Values estimated by a neural network for known or invented materials (not calculations):

We ran ML-r2SCAN shifted to the HSE06 gap on Ba3Al2(TeO3)6 (space group R-3c) and found that its nc(589 nm) is 1.93. When Cs7O2BrF2 (space group Imm2) is calculated with ML-r2SCAN+rVV10 shifted to the HSE06 gap, the nc(589 nm) is 1.77. When SrNi(CO₃)F₂ (space group P6₃/m) is calculated with ML-r2SCAN shifted to the HSE06 gap, the nc(589 nm) is 1.60. We ran ML-r2SCAN shifted to the HSE06 gap on TaNbSi₂P₆O₂₄ (space group Cm) and found that its nc(589 nm) is 1.70. When potassium metaborate (space group R3̄c) is calculated with ML-r2SCAN shifted to the HSE06 gap, the nc(589 nm) is 1.49. We ran ML-r2SCAN shifted to the HSE06 gap on GeInCrS₄ (space group Imma) and found that its nc(589 nm) is 3.56. We ran ML-r2SCAN shifted to the HSE06 gap + spin-orbit coupling on BaLuF₅ (space group C2/c) and found that its nc(589 nm) is 1.57. When rhenium(VI) fluoride (space group Pnma) is calculated with ML-r2SCAN+rVV10 shifted to the HSE06 gap, the nc(589 nm) is 1.67. When Sr4SeSBr4 (space group Cmm2) is calculated with ML-r2SCAN shifted to the HSE06 gap + spin-orbit coupling, the nc(589 nm) is 1.94. When Y₂CoFeS₆ (space group R3̄) is calculated with ML-r2SCAN+U shifted to the HSE06 gap, the nc(589 nm) is 3.88. We ran ML-r2SCAN+rVV10 shifted to the HSE06 gap on BrCl (space group Imm2) and found that its nc(589 nm) is 2.60. When Ba₂ScMoO₆ (space group I4/mmm) is calculated with ML-r2SCAN+U shifted to the HSE06 gap, the nc(589 nm) is 2.39. We ran ML-r2SCAN+U shifted to the HSE06 gap on FeInAlO₄ (space group Imma) and found that its nc(589 nm) is 1.96. We ran ML-r2SCAN+rVV10 shifted to the HSE06 gap on Na₃InGe₂Bi₄S₁₁ (space group C2/c) and found that its nc(589 nm) is 3.45. When Rb₂PdO₂ (space group I4/mmm) is calculated with ML-r2SCAN shifted to the HSE06 gap, the nc(589 nm) is 2.04. When BaMnAg₂Ge₂Te₆Se (space group P2₁/c) is calculated with ML-r2SCAN shifted to the HSE06 gap, the nc(589 nm) is 3.71. When strontium hexafluorogermanate (space group R3̄) is calculated with ML-r2SCAN shifted to the HSE06 gap, the nc(589 nm) is 1.41. We ran ML-r2SCAN+rVV10 shifted to the HSE06 gap on K₂Pt₃F₁₄ (space group Pmna) and found that its nc(589 nm) is 1.70. When NaLi₅O₃ (space group P4/nmm) is calculated with ML-r2SCAN shifted to the HSE06 gap, the nc(589 nm) is 1.64. We ran ML-r2SCAN shifted to the HSE06 gap on Mg2Al4V3SiO14 (space group P-1) and found that its nc(589 nm) is 1.75. When Ho₂Zn₆As₃P₃ (space group C2/c) is calculated with ML-r2SCAN shifted to the HSE06 gap, the nc(589 nm) is 4.53. We ran ML-r2SCAN+U+rVV10 shifted to the HSE06 gap on barium dioxide (space group P3̄m1) and found that its nc(589 nm) is 1.87. We ran ML-r2SCAN shifted to the HSE06 gap on Cd₂Te₃O₉ (space group P2₁/c) and found that its nc(589 nm) is 2.15. We ran ML-r2SCAN+U shifted to the HSE06 gap on NiCuTaO₆ (space group P4₂nm) and found that its nc(589 nm) is 4.15.